This document contains no calculations or measurements, only machine-learned estimates of what each named method would give. Some random noise has been added.

With the ML-r2SCAN functional, the relaxed work of adhesion for the NiAl(110)-on-LiAlO2(100) interface carrying chlorine impurities at 2.3e14 cm⁻² (remark: not checked against measurements) works out to 0.1 J/m^2.
For the interfacial work of separation (both surfaces relaxed, impurity retained by the one that binds it more strongly) of an overlayer of Sb(0001) on MoO2(010) with a sheet density of 1.2e15 chlorine atoms per cm² at the buried interface (remark: this method has passed no lab check, and failed one on pairs that react), ML-r²SCAN+rVV10 yields 0.89 J/m^2.
Here the relaxed separation work (lower of the values for leaving the impurity on the film or on the substrate) for the Pb(111)/RuB2(110) interface after the addition of boron at 13.7 atoms per nm² (remark: this method has passed no lab check, and failed one on pairs that react) is given by ML-r²SCAN+rVV10 as about 1.09 J/m^2.
Here the interfacial work of separation (both surfaces relaxed, impurity retained by the one that binds it more strongly) for an interface holding 3/4 ML of fluorine between Cu(001) and NbC(110) (remark: this method has passed no lab check, and failed one on pairs that react) is given by ML-r²SCAN+rVV10 as about 1.15 J/m^2.
If you need the binding energy Eb (neutral defects, positive if bound) for the carbon-lanthanum pair (C_{Ge}–La_{Si}) in zinc blende Si0.5Ge0.5 (#216, modeled as an ordered alloy), ML-HSE06 gives about 1.6 eV.
Question: For the Cr_i-F_i associate in zircon (ZrSiO4), what is the E_b (neutral pair from neutral constituents, positive = bound) in ML-HSE06? Answer: 4.9 eV.
For Se on N's site next to interstitial Ni in BN (F-43m), we find the ML-HSE06 complex binding energy (energy released on pairing) for neutral defects to be about 0.9 eV.
The short answer is that the ML-HSE06 pairing energy for neutral defects (positive means attraction) for the Hf–Y complex (Hf_i–Y_Al) in theta-aluminium oxide is about 0.1 eV.
If ML-HSE06 is used for the complex formed when one niobium atom in an interstitial position joins a monovacancy with one Sb substituted in its first shell in diamond-cubic germanium (remark: all defects neutral), the resulting binding energy of the added interstitial is 2.51 eV.
In the ML-HSE06 description of a nearest-neighbor As(O)–Te(O) pair in alpha-Al2O3, the binding energy of the complex for neutral pair from neutral constituents (positive = bound) is 2.3 eV.
We consider Si on N's site next to interstitial Ti in h-BN (P63/mmc), for which the ML-HSE06 binding energy of the complex (neutral defects, > 0 is attractive) is 3.8 eV.
